The following values are all machine-learning estimates of the named functional's results, rather than calculations or measurements. Some random noise has been added.

In this work, the binding energy (positive if they attract) (between neutral defects) for the strontium-zirconium pair (Sr_{Ge}–Zr_{i}) in quartz-type germanium oxide at the ML-predicted HSE level is about 7.91 eV.
The ML-predicted HSE pair binding energy (> 0 is attractive) for neutral pair from neutral constituents for Bi_{O}–Cu_{i} in anatase titanium dioxide (No. 141) is about 1.6 eV.
[ML-predicted HSE] The complex binding energy (neutral pair from neutral constituents, energy released on pairing) for a missing Si atom neighboring Sr on the Si site in zircon-type ZrSiO4 is 1.8 eV.
As for Ti on Hf's site next to interstitial Fe in monoclinic HfO2 (P21/c), the Eb (positive means attraction) for neutral pair from neutral constituents with ML-predicted HSE comes out at about 1.4 eV.
Note that the ML-predicted HSE binding energy (positive if they attract) (between neutral defects) for the Y_B–Ag_i complex in c-BN is 1.5 eV.
The predicted pairing energy (neutral pair from neutral constituents, positive if bound) for Ni on Ge's site next to Sb on Ge's site in rutile GeO2 (P42/mnm), using ML-predicted HSE, is 3.0 eV.
For a system consisting of an Ag interstitial paired with a Cl interstitial in θ-Al2O3, the ML-predicted HSE binding energy (positive if they attract) (between neutral defects) is about 4.52 eV.
Our ML-predicted HSE estimate of the pair binding energy (neutral defects, energy cost of separating the pair) for Se_O-Te_O in m-hafnium oxide is 0.6 eV.
ML-predicted HSE | a chromium-for-silicon substitution neighboring a niobium-for-silicon substitution (CrSi–NbSi) in 4H-silicon carbide | E$_{bind}$ (neutral pair from neutral constituents, > 0 is attractive) | 2.6 eV
